Estimated by a model fitted to DFT

According to ML-predicted r2SCAN+rVV10, I41/amd Mo2N(001) on P42/mnm GeO2(110) (remark: this method failed a lab check: work of separation) has a work of separation (WoS) of 2.11 J/m2. At the ML-predicted r2SCAN+rVV10 level, the cubic NiAl(110)/orthorhombic FeAl6(001) interface shows a work of separation (WoS) of 2.87 J/m2. According to ML-predicted r2SCAN+rVV10, Sc(0001)/WSi-ended W5Si3(110) (remark: this method has passed no lab check, and failed one on pairs that react) has an interfacial cleavage energy of 3.98 J/m2. At the ML-predicted r2SCAN+rVV10 level, Pmc21 AlInN2(010) [wurtzite (10-10)] on Pna21 MgGeN2(100) shows a work of separation (WoS) of 3.72 J/m2. At the ML-predicted r2SCAN+rVV10 level, I4/m Ta4N5(100) on Fm-3m HfO2(111) (remark: this method failed a lab check: work of separation) shows a work of separation (WoS) of 1.54 J/m2. According to ML-predicted r2SCAN+rVV10, the hexagonal MoTe2(0001)/post-perovskite CaPtO3(001) interface has a work of separation (WoS) of 0.38 J/m2. At the ML-predicted r2SCAN+rVV10 level, the cubic TaN(100)/body-centered tetragonal In(001) interface shows a work of separation (WoS) of 1.18 J/m2. At the ML-predicted r2SCAN+rVV10 level, the tetragonal NbPd3(112)/cubic ZrMo2(111) interface shows a work of separation (WoS) of 4.61 J/m2. According to ML-predicted r2SCAN+rVV10, the hexagonal Co(10-10)/cubic LaSb(100) interface has a work of separation (WoS) of 2.28 J/m2. According to ML-predicted r2SCAN+rVV10, P63/mmc Os(10-11) on R-3c Ni3C(01-12) has a work of separation (WoS) of 5 J/m2. At the ML-predicted r2SCAN+rVV10 level, the tetragonal SrGa4(101)/cubic InP(110) interface (remark: this method failed a lab check: work of separation) shows a work of separation (WoS) of 1.16 J/m2. According to ML-predicted r2SCAN+rVV10, P6/mmm NbAu2(10-10) on Pnnm NiSb2(101) has a work of separation (WoS) of 2.88 J/m2. According to ML-predicted r2SCAN+rVV10, the cubic RbCl(100)/sillenite Bi12GeO20(100) interface has a work of separation (WoS) of 0.42 J/m2. According to ML-predicted r2SCAN+rVV10, P-6m2 MoC(10-11) on Fm-3m NdSe(100) has a work of separation (WoS) of 2.12 J/m2. At the ML-predicted r2SCAN+rVV10 level, the MAX-phase Ti2AlN(0001)/AlB2-type YSi2(10-11) interface shows a work of separation (WoS) of 3.46 J/m2. At the ML-predicted r2SCAN+rVV10 level, Ca(111)/MoN(10−11) (remark: this method has passed no lab check, and failed one on pairs that react) shows an interfacial cleavage energy of 2.66 J/m2. According to ML-predicted r2SCAN+rVV10, Cu(001)/β-silicon nitride-type Si3N4(10−10) (remark: this method failed its lab check) has an interfacial cleavage energy of 1.96 J/m2. At the ML-predicted r2SCAN+rVV10 level, the rhombohedral Ni3Se2(01-12)/cubic HfB12(110) interface shows a work of separation (WoS) of 2.38 J/m2. According to ML-predicted r2SCAN+rVV10, the cubic NbO(100)/cubic CoO(100) interface (remark: this method failed a lab check: work of separation) has a work of separation (WoS) of 3.14 J/m2. At the ML-predicted r2SCAN+rVV10 level, P63/mmc C(0001) on Fm-3m CdF2(110) (remark: this method failed a lab check: work of separation) shows a work of separation (WoS) of 0.32 J/m2. At the ML-predicted r2SCAN+rVV10 level, P4/mmm MnPt(101) on P6/mmm YB2(10-11) shows a work of separation (WoS) of 2.93 J/m2. At the ML-predicted r2SCAN+rVV10 level, the trigonal SiTe2(01-11)/cubic ZrIr3(100) interface shows a work of separation (WoS) of 3.84 J/m2. According to ML-predicted r2SCAN+rVV10, the WC-type MoP(0001)/cubic SrTl(100) interface has a work of separation (WoS) of 2.81 J/m2. At the ML-predicted r2SCAN+rVV10 level, the L21 Co2MnAl(111)/hexagonal PbI2(0001) [4H polytype] interface (remark: this method failed a lab check: work of separation) shows a work of separation (WoS) of 0.89 J/m2.